Formula & Symmetry & Functional & Spin-splitting coefficient α$_{VB}$ [eV Å] \\
\hline
C$_{10}$H$_{13}$FN$_6$O$_3$ & P-1 & ML-r2SCAN with spin–orbit coupling & 0.0000 \\
Zr$_5$CaMg$_4$O$_{15}$ & Pbca & ML-r2SCAN with spin–orbit coupling & 0.0000 \\
KPaS3 & Pnna & ML-r2SCAN with spin–orbit coupling & 0.0000 \\
Ti$_5$Hf$_5$CoCa$_4$SbO$_{28}$ & P1 & ML-r2SCAN with spin–orbit coupling & 0.0622 \\
CaSiWO$_6$ & P-31c & ML-r2SCAN with spin–orbit coupling & 0.0000 \\
CdBe$_2$Sr$_3$Te$_6$ & Cm & ML-r2SCAN with spin–orbit coupling & 0.1767 \\
TlKRb$_2$O$_3$ & C2/m & ML-r2SCAN with spin–orbit coupling & 0.0000 \\
C$_8$H$_{16}$CuN$_4$O$_2$ & P-1 & ML-r2SCAN with spin–orbit coupling & 0.0000 \\